Estimates, from a fitted model

The ML-estimated energy gap of Sr6Mg7F26 is 10.4 eV (room temperature). The ML-estimated energy gap of MnBeGe$_3$O$_8$ is 4.2 eV (room temperature). The ML-estimated energy gap of MnC2(SO)2 is 3.6 eV (room temperature). The ML-estimated energy gap of GePbS$_2$ is 1.2 eV (room temperature).